Formula, Space group, System, Theory, IP [eV]
(001)-oriented RhMg₂SO₂F₆ surface, P-1, -, ML-r2SCAN, 6.3
(110)-oriented NbAlO₄ surface, I4₁, -, ML-r2SCAN, 7.7
(-111)-oriented SrSe₄Br₆ surface, P-1, -, ML-r²SCAN+rVV10, 6.4
Cu2ZnSiS4, Pmc21, (110) surface, ML-r2SCAN, 5.1
(011)-oriented InAsO₄ surface, C222₁, -, ML-r2SCAN, 8.1
Ba6SrO7, R-3, (0001) surface, ML-r2SCAN, 2.9
(001)-oriented C₂₆H₃₁NO₃ surface, P1, -, ML-r2SCAN, 4.8
(1-10)-oriented SbAsO₄ surface, P-1, -, ML-r²SCAN+U, 6.6
(11-2)-oriented AgNaK₁₀S₂O₄ surface, P2/c, -, ML-r2SCAN, 2.1
(010)-oriented CaCl₂N₁₄ surface, Imm2, -, ML-r2SCAN, 7.4
(011)-oriented In₂MgTe₄ surface, Cccm, -, ML-r²SCAN+rVV10, 5.8
(210)-oriented Na₂B₂Se₃S surface, Pmn2₁, -, ML-r2SCAN, 5.2